| formula | method | remark | unrelaxed work of separation [J/m²] |
|---|---|---|---|
| a-ZrO2/HfAu interface | ML-r2SCAN meta-GGA | a learned potential made the glass | 3.46 |
| a-SiO2/RuTl interface | ML-r2SCAN meta-GGA | a learned potential made the glass | 0.09 |
| a-ZrO2/Hf3Sb interface, with 4.5 interfacial O atoms per nm² | ML-r2SCAN meta-GGA | a learned potential made the glass | 3.79 |
| a-ZrO2/Hf3Bi interface | ML-r2SCAN meta-GGA | a learned potential made the glass | 2.59 |